Machine-learning estimates, not calculations

Compound  Functional  Remark  Work of separation [J m⁻²]
P63/mmc Ho(0001) on F-43m InSb(111)A  surrogate r²SCAN+rVV10  this method failed a lab check: work of separation  2.2
Pt2Si3(0001) on top of BiTi8O7(010)  surrogate r²SCAN+rVV10  -  1.82
Pm-3m TmIn3(110) on Pbcn V2C(010)  surrogate r²SCAN+rVV10  -  3.02
LaCuO3(01-12) on top of CaGeN2(001)  surrogate r²SCAN+rVV10  this method failed a lab check: work of separation  3.45
TmIn3(111) on top of Ca2SnO4(010)  surrogate r²SCAN+rVV10  this method failed a lab check: work of separation  2.15
Y2C3(100) on top of Sr2In2O5(100)  surrogate r²SCAN+rVV10  this method failed a lab check: work of separation  3.48
BaCu2O2(001) on top of SrHfO3(010)  surrogate r²SCAN+rVV10  -  2.48
Al(100) on top of Ru2B3(10-12)  surrogate r²SCAN+rVV10  -  3.82
SiTe2(0001) on top of Ba5Nb4O15(0001)  surrogate r²SCAN+rVV10  this method failed a lab check: work of separation  0.37
Fm-3m HgPo(100) on P63/mmc Mo2GaC(0001)  surrogate r²SCAN+rVV10  -  3.13
CaTe(100) on top of Ca2PI(10-14)  surrogate r²SCAN+rVV10  -  0.93
ZrSiSe(001) on top of PbS(100)  surrogate r²SCAN+rVV10  this method failed a lab check: work of separation  0.34
tetragonal PbTiO3(100) on top of ThSe2(100)  surrogate r²SCAN+rVV10  -  0.45
Fm-3m Cu(111) on Pnma SrZnO2(100)  surrogate r²SCAN+rVV10  this method failed a lab check: work of separation  0.94
TiSi2(001) [Cmcm] on top of hexagonal CdS(11-20)  surrogate r²SCAN+rVV10  this method failed a lab check: work of separation  0.88
Re(0001) on Nb-ended NbB2(0001) (aluminium diboride structure)  surrogate r²SCAN+rVV10  this method has passed no lab check, and failed one on pairs that react  5.62
Ti(0001)/TiSi2(001) (C49 type) stack  surrogate r²SCAN+rVV10  this method has passed no lab check, and failed one on pairs that react  4.1
NiSb(10-10) on top of HfGe2(001)  surrogate r²SCAN+rVV10  -  1.3
ZnSnAs2(110) on top of orthorhombic SrZrO3(001)  surrogate r²SCAN+rVV10  -  1.14
Ba2OTe(001) on top of CaWO4(001)  surrogate r²SCAN+rVV10  -  0.6
AlInAs2(112) [zincblende (110)] on top of AlAs(100)  surrogate r²SCAN+rVV10  -  1.18
Nb3B2(110) on top of Y5Si3(10-10)  surrogate r²SCAN+rVV10  -  4.11
Hf2N2S(0001) on top of Cu2ZnSiS4(010)  surrogate r²SCAN+rVV10  -  1.05
P63/mmc Tc(0001) on Pnma GdScO3(110)  surrogate r²SCAN+rVV10  this method failed a lab check: work of separation  1.65
Li(110) on LiGaO2(100) (β-NaFeO2 structure)  surrogate r²SCAN+rVV10  this method failed a lab check: a work of adhesion's change between two substrates  2.15
Fm-3m ScSb(100) on I-42d CuAlTe2(110)  surrogate r²SCAN+rVV10  this method failed a lab check: work of separation  0.69
CoSi2(111) on top of Sb(01-15)  surrogate r²SCAN+rVV10  -  1.22
La2BiO2(101) on top of Sr2SnS4(100)  surrogate r²SCAN+rVV10  this method failed a lab check: work of separation  0.88
HoRh(110) on top of Zr2Si(211)  surrogate r²SCAN+rVV10  -  3.04
Ni3S2(10-11) on top of BaB2Se6(001)  surrogate r²SCAN+rVV10  this method failed a lab check: work of separation  0.42
P63/mmc Be(0001) on P213 PtAl(111)  surrogate r²SCAN+rVV10  -  3.55
Y2BiO2(101) on top of trigonal La2O3(0001)  surrogate r²SCAN+rVV10  this method failed a lab check: work of separation  1.25